Task: estimate the ML-r2SCAN with HSE06's shift result for amorphous Ge₀.₆₅Ti₀.₃Hf₀.₀₅O₂ (remark: a learned potential made the glass; this method failed a lab check).
Answer: predicted Tauc gap energy E_T 4.70 eV

Task: estimate the ML-r2SCAN with HSE06's shift result for amorphous Zr₀.₈Ta₀.₁₆Hf₀.₀₄O₂.₀₈ (remark: a learned potential made the glass; this method failed a lab check).
Answer: predicted Tauc gap energy E_T 4.93 eV

Q: What does ML-r2SCAN with HSE06's shift give for amorphous B51Ga27Si22 oxide (remark: a learned potential made the glass; this method failed a lab check)?
A: The predicted Tauc gap energy E_T is 5.62 eV.

Q: What does ML-r2SCAN with HSE06's shift give for amorphous Pb78Mg15Si7 oxide (remark: a learned potential made the glass; this method failed a lab check)?
A: The predicted Tauc gap energy E_T is 2.78 eV.

Task: estimate the ML-r2SCAN with HSE06's shift result for amorphous Sn₀.₉₇Ti₀.₀₃Ox (remark: a learned potential made the glass; this method failed a lab check).
Answer: predicted Tauc gap energy E_T 2.26 eV

Q: What does ML-r2SCAN with HSE06's shift give for amorphous La₀.₆Ti₀.₃₂Y₀.₀₈O₁.₆₆ (remark: a learned potential made the glass; this method failed a lab check)?
A: The predicted Tauc gap energy E_T is 4.69 eV.

Task: estimate the ML-r2SCAN with HSE06's shift result for amorphous Ge61Bi39 oxide (remark: a learned potential made the glass; this method failed a lab check).
Answer: predicted Tauc gap energy E_T 4.12 eV

Q: What does ML-r2SCAN with HSE06's shift give for amorphous Sn₀.₄₆In₀.₂₁Zr₀.₁₉Al₀.₁₄O₁.₈₂ (remark: a learned potential made the glass; this method failed a lab check)?
A: The predicted Tauc gap energy E_T is 3.13 eV.